Machine-learning estimates, not calculations

With ML-estimated HSE, we obtain for a nearest-neighbor Coᵢ–V_Si pair in Si a binding energy (positive if they attract) (v_Si(-2) + Co_i(+1) → v_Si–Co_i(-1)) of 2.04 eV.
With surrogate HSE, we obtain for a nearest-neighbor Liᵢ–Ti_Hf pair in ferroelectric orthorhombic HfO₂ a binding energy (positive if they attract) (Ti_Hf(+1) + Li_i(+1) → Ti_Hf–Li_i(+2)) of 0.33 eV.
Calculations on As on C's site next to a vacancy of C in 4H-SiC (P63mc) with estimated HSE yield a binding energy (positive if they attract) (As_C(+1) + v_C(0) → As_C–v_C(+1)) of 1.04 eV.
With surrogate HSE, we obtain for a nearest-neighbor Zn_Al–Sn_Al pair in sapphire (Al₂O₃) a binding energy (positive if they attract) (Sn_Al(+1) + Zn_Al(+1) → Sn_Al–Zn_Al(+2)) of -0.3 eV.
With estimated HSE, we obtain for a nearest-neighbor Mnᵢ–Mo_Ga pair in GaN a binding energy (positive if they attract) (Fermi level at the valence band's top) of -2.86 eV.
With estimated HSE, we obtain for a nearest-neighbor Fᵢ–Ca_Si pair in low quartz (SiO₂) a binding energy (positive if they attract) (Fermi level at the valence band's top) of 1.36 eV.
With ML-predicted HSE, we obtain for vanadium in an interstitial position paired with a vacancy on the O sublattice in monoclinic ZrO₂ a binding energy (positive if they attract) (v_O(+2) + vanadium_i(+2) → v_O–vanadium_i(+4)) of -0.37 eV.